# Output of a DFT surrogate for known or invented materials (not first-principles results)

We ran ML-r2SCAN+rVV10 with HSE06 band edges on P6₃mc CdS (101̄0) grown on Fm3̄m CaSe (100) and found that its band offset VBM(CdS) − VBM(CaSe) is -0.4 eV.
When the YInO₃/LaYO₃ interface, pseudomorphic on BiLuO₃(001) is calculated with an ML model of a dielectric-dependent hybrid with spin–orbit coupling (remark: this method failed a lab check), the band offset CBM(LaYO₃) − CBM(YInO₃) is 2.1 eV.
When amorphous lanthanum silicon oxide (Si/(La+Si) = 0.39) is calculated with ML-r2SCAN (remark: a learned potential made the glass), the estimated band gap Eg including band-tail states is 4.4 eV.
When Mg₂Fe₂O₅ [P6₃/mmc] is calculated with ML-HSE06, the ε_inf is 4.0.
We ran ML-HSE06 with spin–orbit coupling on the In₀.₂₅Ga₀.₇₅As₀.₀₆₂₅Sb₀.₉₃₇₅/In₀.₁₈₇₅Al₀.₈₁₂₅As₀.₆₈₇₅Sb₀.₃₁₂₅ interface, pseudomorphic on GaSb(110) (remark: this method failed a lab check) and found that its band offset CBM(In₀.₁₈₇₅Al₀.₈₁₂₅As₀.₆₈₇₅Sb₀.₃₁₂₅) − CBM(In₀.₂₅Ga₀.₇₅As₀.₀₆₂₅Sb₀.₉₃₇₅) is 0.1 eV.
When CaScZn4 [F-43m] is calculated with ML-r2SCAN, the enthalpy of formation is -0.3 eV atom⁻¹.
We ran ML-r2SCAN on La₂ScGa₄Al₃ [P4̄m2] and found that its G is 42 GPa.
When Mo (110)/V-terminated cubic perovskite-structured SrVO₃ (001) is calculated with ML-r2SCAN+rVV10 (remark: this method failed a lab check), the work of interfacial separation per unit area is 3.2 J m-2.
When TiN(001) on HfO2(001) (baddeleyite structure) is calculated with ML-r2SCAN+rVV10 with HSE06 band edges, the electron Schottky barrier is 1.2 eV.
When Rb6BaBr8 [Fm-3m] is calculated with ML-r2SCAN+rVV10, the hole effective mass mp* is 7 m_0.
When Ru/Li site exchange in LiNiRuO₄ [C2/m] (charge: 0) is calculated with ML-r2SCAN+U, the formation energy of a close antisite pair is 2.2 eV.
We ran ML-r2SCAN+U on NiGaAlO₄ [P4₁22] and found that its incompressibility is 220 GPa.
We ran ML-r2SCAN on RuMo/a-Al₂O₃, interfacial oxygen 4.5 nm⁻² (remark: a learned potential made the glass; this method failed a lab check) and found that its metal gate effective work function is 4.8 eV.
We ran ML-r2SCAN+rVV10 on the (100) surface of Li4TiTe4 [Pnma] and found that its E_vac − E_VBM is 5.3 eV.
When the In₀.₀₆₂₅Al₀.₅Ga₀.₄₃₇₅Sb/InₓAl₁₋ₓAs (x = 0.125) interface, pseudomorphic on In₀.₁₂₅Al₀.₈₇₅Sb(001) is calculated with ML-HSE06 with spin–orbit coupling (remark: this method failed a lab check), the band offset VBM(In₀.₀₆₂₅Al₀.₅Ga₀.₄₃₇₅Sb) − VBM(In₀.₁₂₅Al₀.₈₇₅As) is 0.5 eV.
We ran ML-r2SCAN+rVV10 on amorphous La58Si21Sc13Ba8 oxide (remark: a learned potential made the glass) and found that its Young's modulus E is 78 GPa.
We ran ML-r2SCAN+U on TlWF₆ [P1̄] and found that its estimated band gap Eg is 2.1 eV.
When monolayer HfS₂/In (001) is calculated with ML-r2SCAN+rVV10 with HSE06 band edges (remark: this method failed a lab check), the electron Schottky barrier is 0.3 eV.
We ran an ML model of a dielectric-dependent hybrid with spin–orbit coupling on the SrHfₓTi₁₋ₓO₃ (x = 0.5)/BaGeO₃ interface, pseudomorphic on SrTiO₃(001) (remark: this method failed a lab check) and found that its band offset VBM(SrHf₀.₅Ti₀.₅O₃) − VBM(BaGeO₃) is -0.3 eV.
When a-Ge–Si–Sb–Se (6 at.% Ge, 34 at.% Si, 16 at.% Sb and 44 at.% Se) is calculated with an ML model of a learned potential, the ρ_mass is 3.9 g/cm^3.
When the β-Ga₂O₃/β-(InₓGa₁₋ₓ)₂O₃ (x = 0.25) interface, pseudomorphic on β-Ga₂O₃(2̄01) is calculated with an ML model of a dielectric-dependent hybrid with spin–orbit coupling (remark: this method failed a lab check), the band offset CBM(β-In₀.₅Ga₁.₅O₃) − CBM(β-Ga₂O₃) is -0.2 eV.
When the neutral point defect V_Sc in Sc₂Hf₃Sb₃ [Cmcm] (scandium-rich environment) is calculated with ML-r2SCAN, the E_form is 1.7 eV.
When Os (0001)/cubic perovskite-structured KTaO₃ (110) is calculated with ML-r2SCAN+rVV10 with HSE06 band edges, the electron Schottky barrier is 0.0 eV.
When amorphous Al66Ga29Y5 oxide is calculated with an ML model of a learned potential, the ρ_mass is 3.5 g/cm^3.
We ran ML-r2SCAN on SrScCoAsP [I4̄m2] and found that its G is 42 GPa.
When a (1 1 1)-oriented surface of Al₈Ga₄Os₃ [Fmmm] is calculated with ML-r2SCAN, the E_surf is 1.3 J m-2.
We ran ML-PBEsol on ScHf5N6 [Cm] and found that its G is 180 GPa.
When K₄La₃YS₈ [R3̄m] is calculated with ML-r2SCAN+rVV10, without spin-orbit coupling, over all directions, the electron effective mass m* is 0.7 m_0.
We ran ML-r2SCAN on a (1 1 0)-oriented surface of SrYHf₂N₄ [Imma] and found that its workfunction is 1.6 eV.
When a (1 0 0)-oriented surface of TbZn₂Ga₂ [I4/mmm] is calculated with ML-r2SCAN, the workfunction is 4.2 eV.
We ran ML-r2SCAN on the neutral point defect V_La in LaAuIn [P6̄2m] (lanthanum-rich environment) and found that its E_form is 3.1 eV.
When amorphous tin gallium zinc oxide (Ga/(Sn+Ga+Zn) = 0.34, Zn/(Sn+Ga+Zn) = 0.14) is calculated with ML-r2SCAN with HSE06's shift (remark: a learned potential made the glass; this method failed a lab check), the estimated optical gap E_opt from Tauc extrapolation is 2.4 eV.